Surrogate-model predictions

surrogate r²SCAN+rVV10 predicts that a ScNiSb(110)/Zn2SnO4(010) [spinel (110)] junction has a work of separation per unit area of 3.05 J/m².
surrogate r²SCAN+rVV10 gives a ZrB2(0001)/Sc2O2S(0001) junction (remark: this method failed a lab check: work of separation) a work of separation per unit area of 2.07 J/m².
surrogate r²SCAN+rVV10 gives an AlInP2(001) [zincblende (100)]/BaSrTi2O6(110) [perovskite (100)] junction a work of separation per unit area of 1.2 J/m².
surrogate r²SCAN+rVV10 predicts that an In(101)/DyCl3(021) junction (remark: this method failed a lab check: work of separation) has a work of separation per unit area of 0.38 J/m².
surrogate r²SCAN+rVV10 predicts that a CoSi(100)/CuAlS2(110) junction (remark: this method failed a lab check: work of separation) has a work of separation per unit area of 1.2 J/m².
surrogate r²SCAN+rVV10 predicts that a Si2CN4(100)/Ca3SnO(110) junction has a work of separation per unit area of 1.52 J/m².
surrogate r²SCAN+rVV10 predicts that a KDyS2(10-14)/ZrCoBi(110) junction has a work of separation per unit area of 1.01 J/m².
surrogate r²SCAN+rVV10 predicts that a TaRuSb(110)/SrBiO3(10-1) junction has a work of separation per unit area of 3.73 J/m².
surrogate r²SCAN+rVV10 predicts that an Au(100)/La2O2S(0001) junction (remark: this method failed a lab check: work of separation) has a work of separation per unit area of 0.85 J/m².
surrogate r²SCAN+rVV10 gives Pm-3m Ni3Si(100) on P21/m TiS3(001) (remark: this method failed a lab check: work of separation) a work of separation per unit area of 2.5 J/m².
surrogate r²SCAN+rVV10 gives P42/mnm RuO2(110) on Pa-3 PdAs2(100) a work of separation per unit area of 1.94 J/m².
surrogate r²SCAN+rVV10 predicts that a Pt(110)/InP(110) junction (remark: this method failed a lab check: work of separation) has a work of separation per unit area of 3.25 J/m².
surrogate r²SCAN+rVV10 gives Fm-3m Pb(111) on R-3m Sb(0001) a work of separation per unit area of 0.54 J/m².
surrogate r²SCAN+rVV10 predicts that a cubic CdSe(110)/Ga2Se3(010) junction has a work of separation per unit area of 0.48 J/m².
surrogate r²SCAN+rVV10 predicts that a Nd2O2Te(103)/LiZnN(110) junction has a work of separation per unit area of 0.98 J/m².
surrogate r²SCAN+rVV10 predicts that Pm-3n Mo3Si(100) on Fm-3m Co(100) has a work of separation per unit area of 4.85 J/m².
surrogate r²SCAN+rVV10 predicts that a TaAs2(20-1)/V(100) junction has a work of separation per unit area of 3.68 J/m².
surrogate r²SCAN+rVV10 predicts that a LiPb(11-20)/TaSb2(20-1) junction has a work of separation per unit area of 0.94 J/m².
surrogate r²SCAN+rVV10 predicts that a VRh3(110)/SrTiN2(001) junction (remark: this method failed a lab check: work of separation) has a work of separation per unit area of 2.37 J/m².
surrogate r²SCAN+rVV10 gives a trigonal La2O3(01-11)/NdAlO3(10-14) junction a work of separation per unit area of 1.45 J/m².
surrogate r²SCAN+rVV10 predicts that Sr(111)/rutile-structured IrO2(110) (remark: this method has passed no lab check, and failed one on pairs that react) has an interface separation energy of 3.53 J/m².
surrogate r²SCAN+rVV10 gives P63/mmc La(0001) on R3m Ga3PO7(11-20) (remark: this method failed a lab check: work of separation) a work of separation per unit area of 3.65 J/m².
surrogate r²SCAN+rVV10 gives P6/mmm BaAg5(0001) on Pm-3m BaSnO3(110) (remark: this method failed a lab check: work of separation) a work of separation per unit area of 1.5 J/m².
surrogate r²SCAN+rVV10 gives a Mo(111)/AlP(100) junction (remark: this method failed a lab check: work of separation) a work of separation per unit area of 3.59 J/m².
surrogate r²SCAN+rVV10 gives an Ir(110)/YPO4(100) junction (remark: this method failed a lab check: work of separation) a work of separation per unit area of 1.01 J/m².
surrogate r²SCAN+rVV10 predicts that an AlSb(110)/AgCoO2(10-10) junction has a work of separation per unit area of 1.4 J/m².
surrogate r²SCAN+rVV10 predicts that an YbHg(111)/TaO2(100) junction has a work of separation per unit area of 1.5 J/m².
surrogate r²SCAN+rVV10 predicts that an Ir2P(110)/Co2FeAl(110) junction has a work of separation per unit area of 4.94 J/m².
surrogate r²SCAN+rVV10 predicts that a LaCd(100)/Sr3As4(110) junction (remark: this method failed a lab check: work of separation) has a work of separation per unit area of 2.19 J/m².
surrogate r²SCAN+rVV10 gives a PbCl2(100)/RuSi(100) junction a work of separation per unit area of 0.86 J/m².
surrogate r²SCAN+rVV10 gives a hexagonal ZnS(10-10)/RbF(100) junction a work of separation per unit area of 0.51 J/m².
surrogate r²SCAN+rVV10 gives a Pb(111)/FeGa3(101) junction (remark: this method failed a lab check: work of separation) a work of separation per unit area of 1.59 J/m².